# Neural-network predictions for materials that may not exist (not simulated directly)

Calculations on a (100)-oriented surface of hexaindium heptasulfide (In6S7) (P21/m, #11) (from the bulk band edges) with ML-r²SCAN yield a valence band maximum below the vacuum level of 5.1 eV.
With ML-r²SCAN, we obtain for Ag2Ge4O7 (Cmce, #64) an E_f of -1.3 eV per atom.
Calculations on the junction between InAlAs (43.75% In) and AlGaAs (87.5% Al), coherently strained to (110)-oriented Zn0.3125Cd0.6875Se with ML-HSE06 + spin-orbit coupling (remark: this method failed a lab check) yield an E_c(Al0.875Ga0.125As) - E_c(In0.4375Al0.5625As) of 0.2 eV.
With ML-HSE06, we obtain for a C12H10HgSe2(001) slab (P21/c, #14) (from the bulk band edges) a valence band maximum below the vacuum level of 5.7 eV.
Calculations on the (221) surface of TiZn (Pm-3m) with ML-r²SCAN yield a γ_surf of 2.2 J/m^2.
Calculations on PtSe2 monolayer contacted by VSe2 with ML-r²SCAN+rVV10 yield a work of adhesion W_adh for rigid separation of 0.3 J/m^2.
With ML-r²SCAN+rVV10, we obtain for a Bi2CdSr(001) slab (I4/mmm, #139) a vacuum work function of 4.3 eV.
With ML-r²SCAN+rVV10 with HSE06 band edges, we obtain for the interface between Cd (0001) and MgO (110) an E_c − E_F at the interface of 3.0 eV.